Within ML-r2SCAN+rVV10, SrClO2 [C2/m] is found to have an electron density-of-states effective mass of 3.3 m₀.